Estimates, from a fitted model

compound | ML-estimated coefficient of thermal conductivity [W m⁻¹ K⁻¹]
AlSiSe (R-3m): 15
Cd0.97Co0.03Ga2Se4: 2.1
YbSiTe3: 0.9
Y2Si2S7: 1.9
Ca4.84Nd0.16P3O12F: 2.0
Ca2.97Bi0.03Al2Si3O12H0.28: 5.7
V0.1ZnCr1.9Se4: 2.8
Zn2SiSe2S2: 2.0
SrS0.94I0.06: 5.4
NiSnO3: 10
LiGa2AgS4: 1.9
ScTlTe3: 0.9
Si3N3.6729B0.0371O0.22 (Fd-3m): 26
CdGa6.4Al1.6Se13: 1.2
NiAs3: 16
EuNiGe: 9
TmSnGe: 22
Rb4CuCl6: 0.79
ZnO0.99Se0.01: 29
Cd0.13Mn0.87Te: 1.6
ZnB6O4: 10
RbSb3PbS6: 0.61
LiInC4O8: 2.3
BaRuSb: 6.2